ML estimates for possibly hypothetical materials (not calculations):

When Ti₃Sb₂Se₆ (space group #193) is calculated with ML-HSE06, the predicted bandgap is 0.00 eV.
We ran ML-r2SCAN on the (101) surface of La3B2O4 (space group Immm) and found that its electron work function is 2.32 eV.
We ran ML-r2SCAN on Cu2ZnSi (space group P-6m2) and found that its shear modulus of elasticity is 47.4 GPa.
When C₁₈H₁₄N₂O₂ (space group #2) is calculated with ML-r2SCAN, the high-frequency dielectric constant ε∞ (r2SCAN) is 3.17.
When the (130) surface of MnSO4 (space group Cmcm) (from the bulk band edges) is calculated with ML-HSE06, the E_vac − E_VBM is 8.11 eV.
When Bi₂SiS₅ (space group #14) is calculated with ML-r2SCAN+rVV10, the electron effective mass m* is 0.66 m_e.
When amorphous Ca-Si-Zr-O-N (cation ratio Ca:Si:Zr = 83:9:8, N/(N+O) = 0.09) is calculated with ML-r2SCAN+rVV10 (remark: a learned potential made the glass), the formation energy per atom is -2.99 eV per atom.
We ran ML-r2SCAN on the scandium ruthenium germanide ScRu₆Ge₆ (space group #191) and found that its B0 is 202 GPa.
When the (001) surface plane of La-Au-Al compound LaAuAl₄ (space group #123) is calculated with ML-r2SCAN, the specific surface energy is 1.17 J m⁻².
When the C impurity in Ni at T = 800 K is calculated with ML-r2SCAN, the grain-boundary segregation free energy ΔG_seg is -0.80 eV.
We ran ML-r2SCAN+rVV10 on a two-layer SrBr₂O₄ slab (remark: this method failed a lab check) and found that its interlayer separation energy is 0.370 J m⁻².
We ran ML-HSE06 on Mo₃Se₂S₄ (space group #187) and found that its predicted bandgap is 1.08 eV.